Estimates from a network trained on simulations (not simulated directly):

[ML-r²SCAN+rVV10 with HSE06 band edges] film of orthorhombic HfSi (001) on rhombohedral RbHoS2 (10-14) (remark: this method failed a lab check; 4f levels left out): E_c − E_F at the interface = 0.75 eV
[ML-r²SCAN+rVV10 with HSE06 band edges] Pm-3m SrHg(111) on P42/mmc PtS(101) (remark: this method failed a lab check): E_c − E_F at the interface = 0.70 eV